# Predictions of a model fitted to DFT

Task: estimate the ML-r²SCAN result for Rb2LiHoF6 [I4/m].
Answer: clamped-ion dielectric permittivity ε(∞) 2.13

Q: What does ML-r²SCAN and HSE06 give for Gd2NbCu2F12 [P-43n]?
A: The clamped-ion dielectric permittivity ε(∞) is 2.70.